Machine-learning estimates for possibly hypothetical materials

We ran ML-r2SCAN+rVV10 on rhombohedral Al2O3(0001) on cubic Si(111) and found that its shortest nearest-neighbour distance across the interface is 1.79 angstrom.
When tetragonal BaNb7O9(001) on cubic TiN(100) is calculated with ML-r2SCAN+rVV10, the shortest nearest-neighbour distance across the interface is 2.14 angstrom.
We ran ML-r2SCAN+rVV10 on rhombohedral Bi(01-12) on tetragonal Bi2O2Se(103) and found that its shortest nearest-neighbour distance across the interface is 2.94 angstrom.
We ran ML-r2SCAN+rVV10 on tetragonal CuGaSe2(110) on tetragonal InGaSb2(001) [zincblende (100)] and found that its shortest nearest-neighbour distance across the interface is 2.48 angstrom.
When rhombohedral RbSmSe2(10-11) on fcc Au(110) is calculated with ML-r2SCAN+rVV10, the shortest nearest-neighbour distance across the interface is 2.53 angstrom.
We ran ML-r2SCAN+rVV10 on cubic NaCl(110) on cubic RbH(110) and found that its shortest nearest-neighbour distance across the interface is 2.27 angstrom.
We ran ML-r2SCAN+rVV10 on F-43m BeSe(110) on P6322 BaAl2O4(0001) and found that its shortest nearest-neighbour distance across the interface is 1.54 angstrom.
When tetragonal V3B2(100) on L12 Ni3Si(110) is calculated with ML-r2SCAN+rVV10, the shortest nearest-neighbour distance across the interface is 1.98 angstrom.
We ran ML-r2SCAN+rVV10 on cubic NaF(100) on rhombohedral ZnSnF6(01-12) and found that its shortest nearest-neighbour distance across the interface is 2.39 angstrom.
When bcc Na(110) on orthorhombic SrSn(111) is calculated with ML-r2SCAN+rVV10, the shortest nearest-neighbour distance across the interface is 3.11 angstrom.
When monoclinic Pb2O3(10-1) on trigonal MgCl2(0001) is calculated with ML-r2SCAN+rVV10, the shortest nearest-neighbour distance across the interface is 3.09 angstrom.
When bcc Li(100) on cubic Cs2TeBr6(100) is calculated with ML-r2SCAN+rVV10, the shortest nearest-neighbour distance across the interface is 2.39 angstrom.
We ran ML-r2SCAN+rVV10 on face-centered cubic Ag(110) on cubic CaSe(100) and found that its shortest nearest-neighbour distance across the interface is 2.78 angstrom.
When orthorhombic Pt2Ge3(100) on chalcopyrite CaGeN2(001) is calculated with ML-r2SCAN+rVV10, the shortest nearest-neighbour distance across the interface is 1.90 angstrom.
When P4/nmm PrSF(001) on F-43m HoAuSn(110) is calculated with ML-r2SCAN+rVV10, the shortest nearest-neighbour distance across the interface is 2.66 angstrom.
We ran ML-r2SCAN+rVV10 on hexagonal Zr(0001) on orthorhombic Ba2ZnBi2(011) and found that its shortest nearest-neighbour distance across the interface is 2.96 angstrom.